Formula & Space group & Case & Method & Remark & Result \\
\hline
O4 Rh2 Zn1 & Fd-3m & (100) surface plane & ML-r²SCAN+U+rVV10 & - & ionization energy 4.7 eV \\
Mo3 O12 Y2 & Pba2 & neutral vacancy on the O sublattice, O-rich & ML-r²SCAN & - & defect formation energy 5.1 eV \\
Cd2 O7 Sb2 & P3$_{1}$21 & (01-12) surface plane & ML-r²SCAN & - & ionization energy 6.9 eV \\
Au4 Cu5 Dy3 Pd3 & R3 & (40-41) surface plane & ML-r²SCAN & - & work function 4.0 eV \\
Ga1 N3 Y2 & C2/c & - & ML-GGA-PBEsol & - & predicted band gap 1.9 eV \\
Bi13 La1 Nd3 Ti6 & Imm2 & (132) surface plane & ML-r²SCAN+rVV10 & - & work function 4.1 eV \\
N20 Rb4 Ta5 W10 & Amm2 & - & ML-r²SCAN+rVV10 & - & shear modulus 108 GPa \\
Mo3P6S10O10 & Cc & - & ML-r²SCAN+U & - & mean electron mass 13 m_e \\
Rb1 S2 Sc1 & R-3m & antisite Sc on the Rb sublattice, in the growth that favours it most & ML-r²SCAN+rVV10 with HSE06 band edges & further charges may be stable & formation energy with Fermi level in mid gap 0.4 eV \\
As$_{35}$Ge$_{42}$Te$_{23}$ glass & - & - & ML-r²SCAN+rVV10 & a learned potential made the glass & formation energy 0.1 eV/atom \\
Ba1 Mo1 O4 & I4$_{1}$/a & interstitial Ba diffusion, ion charge: 2, path: the easiest & ML-HSE06 on a learned potential's paths & - & migration barrier 0.2 eV \\
Zr4Rh2Sb11 & R-3m & (0001) surface & ML-r²SCAN & - & surface energy 0.5 J/m2 \\
Ba2 N3 P1 & Cmcm & - & ML-r²SCAN & - & energy of formation -1.1 eV/atom \\
Li12 O35 Tb6 Ti10 & P2$_{1}$/m & - & ML-r²SCAN0 & - & electronic permittivity 3.8 \\
Lu$_{5}$Si$_{3}$ on top of AlGaAs$_{2}$(110) & - & - & ML-r²SCAN with HSE06 band edges & this method failed a lab check & electron barrier 0.7 eV \\
Be3 Sc2 Ti1 & F-43m & - & ML-r²SCAN & - & plasma frequency 2.7 eV \\
Cu2 Mg3 Zn1 & P-3m1 & - & ML-r²SCAN & - & predicted band gap 0.0 eV \\
N2 Ni1 O2 Sr2 & Pmmm & - & ML-r²SCAN+U & - & plasma frequency 2.0 eV \\
Ga1 O3 Sb1 & Cc & antisite Sb on the O sublattice & ML-r²SCAN with HSE06 band edges & further charges may be stable & transition level above valence band (+1/0) 1.9 eV \\
PtCoO2 on BP(110) & - & - & ML-r²SCAN & - & interface energy -1.4 J/m² \\
B4 Bi1 & P4/mbm & (100) surface plane & ML-r²SCAN & - & work function 4.4 eV \\
Bi(0001)/BaSO$_{4}$(001) interface & - & - & ML-r²SCAN+rVV10 & this method failed a lab check & work of separation 0.2 J/m² \\
Zr(OCN)2 & C2/m & - & ML-r²SCAN+rVV10 & - & mean electron mass 1.3 m_e \\
ZrZn on diamond(110) & - & - & ML-r²SCAN with HSE06 band edges & this method failed a lab check & electron barrier 4.4 eV \\
GaSb$_{0.5625}$As$_{0.4375}$/In$_{0.125}$Ga$_{0.875}$As$_{0.125}$Sb$_{0.875}$ heterojunction on a (110) InAs$_{0.6875}$P$_{0.3125}$ substrate & - & - & ML-HSE06 with spin–orbit coupling & this method failed a lab check & electron barrier from the first layer into the second 0.3 eV \\
GdSi on AlGaN2(000-1) & - & - & ML-r²SCAN & - & interface energy 0.5 J/m² \\
Cr1 Ir1 Ni6 & R-3m & - & ML-r²SCAN & - & bulk modulus 217 GPa \\
Au2 Ni6 Pt4 Sc1 & Immm & (011) surface plane & ML-r²SCAN & - & work function 4.8 eV \\
Cu(111)/anatase-structured TiO$_{2}$(001) interface & - & - & ML-r²SCAN+rVV10 with HSE06 band edges & - & electron barrier 0.2 eV \\
Se3 Te1 Zr2 & P-3m1 & - & ML-r²SCAN+rVV10 & - & bulk modulus 31 GPa \\
C$_{10}$H$_{22}$Cl$_{2}$HgN$_{2}$O$_{8}$Se$_{2}$ & P-1 & - & ML-r²SCAN+rVV10 & - & mean electron mass 3 m_e \\
Ba5Sn2 & Cccm & neutral Ba vacancy, Ba-rich & ML-r²SCAN & - & defect formation energy 0.8 eV \\